Properties predicted by machine learning for materials that may not exist (not first-principles results)

crystal	method	remark	result
amorphous Ge50Fe27Si16Y7 oxide	ML-r2SCAN+rVV10	a learned potential made the glass	Young's modulus 62 GPa
a-Y26Mg20.4O41.8N11.8	an ML model of a learned potential	-	density 4.26 g/cm³